# A fitted model's guesses for possibly hypothetical materials (not simulated directly)

CuS [Fm-3m], Cu–S antisite pair, charge: 0 | ML-r2SCAN+rVV10 | energy to exchange two nearby atoms: 2.30 eV